Rough figures, taken from calculations and perturbed at random

At the approximate hybrid DFT (HSE06) level, C on O's site next to N on O's site in α-Al2O3 (R-3c) shows a binding energy Eb ((C_{O}-N_{O}) (q = -1) from C_{O} (q = 0) + N_{O} (q = -1), isolated defects minus complex) of 1.26 eV.